A fitted model's guesses for materials that may not exist (not first-principles results)

Task: estimate the ML-DD-RSH-CAM result for an O interstitial in monoclinic Dy2O3 (C2/m, monoclinic) (remark: further charges may be stable; 4f levels left out).
Answer: (+/0) level relative to the valence band maximum 1.33 eV

Task: estimate the ML-r²SCAN with HSE06 band edges result for O on P's site in BP (P63mc) (remark: further charges may be stable).
Answer: (+/0) level relative to the valence band maximum 0.28 eV

Task: estimate the ML-HSE06 result for a F-for-Se substitution in monoclinic In3AsSe3 (Cm, monoclinic) (remark: further charges may be stable).
Answer: (+/0) level relative to the valence band maximum 0.87 eV

Task: estimate the ML-r²SCAN+rVV10 with HSE06 band edges result for In on Cd's site in Cu2CdCSe4 (I-42m) (remark: further charges may be stable).
Answer: (+/0) level relative to the valence band maximum 1.21 eV